Surrogate-model predictions

When the 1NN complex of Mg on the Ga sublattice with Hf on the Ga sublattice in wurtzite GaN is calculated with ML-HSE06, the defect-pair binding energy for Hf_Ga(+1) + Mg_Ga(-1) → Hf_Ga–Mg_Ga(0) is 0.54 eV.
We ran estimated HSE06 on the nearest-neighbour configuration of the Sn-on-Ga substitution and Li occupying one Ga site in cubic GaAs and found that its binding energy at E_F = the conduction band's bottom is 0.6 eV.
When P in place of one O atom paired with Sn on the Hf site in monoclinic HfO2 is calculated with surrogate HSE06, the binding energy, neutral complex from neutral partners is 0.69 eV.
When interstitial Cu paired with a single N interstitial at nearest-neighbour distance in zinc-blende ZnTe is calculated with ML-estimated HSE06, the energy lowering upon pairing, Cu_i(+1) + N_i(-1) → Cu_i–N_i(0) is 0.8 eV.
We ran ML-HSE06 on an extra H atom between lattice sites directly beside Cl substituting for Ge in diamond-cubic Ge and found that its energy gain upon Cl_Ge(+1) + H_i(-1) → Cl_Ge–H_i(0) is 1.89 eV.
When Fe on Al's site next to a vacancy of N in wurtzite AlN is calculated with estimated HSE06, the energy gain upon Fe_Al(0) + v_N(+3) → Fe_Al–v_N(+3) is 0.33 eV.
When C on O's site next to Ca on Ge's site in quartz-type GeO2 is calculated with surrogate HSE06, the pair binding energy at total charge +2 is 5.29 eV.
When Al on Si's site next to N on O's site in alpha-quartz SiO2 is calculated with estimated HSE06, the complex binding energy with E_F at mid-gap is -0.3 eV.
We ran ML-estimated HSE06 on Sb replacing a Cu atom next to a Na interstitial in cuprite Cu2O and found that its Fermi-level-dependent binding energy at the conduction band's bottom is 0.19 eV.
We ran surrogate HSE06 on one Ag atom in place of a host Si atom as a nearest neighbour of Se occupying one O site in Si2N2O [Cmc21] and found that its binding energy (positive if they attract) (Ag_Si(0) + Se_O(+1) → Ag_Si–Se_O(+1)) is 3.37 eV.
When Si substituting for Zr next to a W_Zr substitution in monoclinic ZrO2 is calculated with surrogate HSE06, the binding energy for E_F pinned at mid-gap is 0.68 eV.
We ran ML-estimated HSE06 on Cu at an interstitial site and N at a site normally held by Si side by side in silicon and found that its binding energy of the pair in charge state 0 is 1.51 eV.
When the Te_O substitutional defect next to the Ti-on-Al substitution in α-Al2O3 is calculated with ML-estimated HSE06, the binding energy for Te_O(0) + Ti_Al(+1) → Te_O–Ti_Al(+1) is 0.73 eV.
When a complex of B at a Ge site and Se in place of one Si atom in SiGe, ordered as zinc blende (the real alloy is random) is calculated with ML-HSE06, the binding energy at E_F = mid-gap is 0.58 eV.
We ran estimated HSE06 on As at a site normally held by O as a nearest neighbour of one O atom in an interstitial position in β-Ga2O3 and found that its binding energy (positive if they attract) (As_O(+4) + O_i(+1) → As_O–O_i(+5)) is 2.11 eV.
We ran surrogate HSE06 on In on C's site next to O on Si's site in zinc-blende SiC and found that its binding energy associated with In_C(0) + O_Si(0) → In_C–O_Si(0) is 3.33 eV.
We ran ML-predicted HSE06 on Al at a site normally held by In and one Sn atom in place of a host In atom on neighbouring sites in CuAu-I ordered InGaAs2 [P-4m2] (an ordered alloy) and found that its reaction energy gain for Al_In(0) + Sn_In(+1) → Al_In–Sn_In(+1) is -0.05 eV.
When an extra Li atom between lattice sites next to substitutional Ga on the Hf site in HfZrO4 [Pc] (an ordered alloy) is calculated with ML-HSE06, the pair binding energy (Ga_Hf(-1) + Li_i(-1) → Ga_Hf–Li_i(-2)) is 1.04 eV.
We ran ML-predicted HSE06 on a complex of calcium in place of one gallium atom and magnesium on the gallium site in zinc-blende GaP and found that its binding energy of the neutral pair is 0.1 eV.
We ran estimated HSE06 on an empty La lattice site in the first coordination shell of a single Na atom replacing La in rhombohedral LaAlO3 and found that its charge-conserving binding energy for Na_La(-2) + v_La(-1) → Na_La–v_La(-3) is 0.32 eV.
When F occupying one O site directly beside P at a site normally held by Ti in rutile TiO2 is calculated with ML-predicted HSE06, the binding energy of the pair in charge state -1 is 0.1 eV.
When the Se_O-Y_La complex in hexagonal La2O3 is calculated with surrogate HSE06, the binding energy (positive if they attract) (Se_O(+2) + Y_La(0) → Se_O–Y_La(+2)) is 0.44 eV.
We ran surrogate HSE06 on the 1NN complex of the In vacancy with the K_i defect in zinc-blende InP and found that its binding energy when E_F lies at mid-gap is 1.35 eV.
When substitutional Sc on the B site with Ge on the B sublattice as its nearest neighbour in cubic BN is calculated with estimated HSE06, the binding energy when E_F lies at the valence band's top is -0.18 eV.